Formula	Symmetry	Theory	ΔEf [eV/atom]
monoclinic AlCaCu₃Si	P2/m, no. 10	ML-r²SCAN	-0.31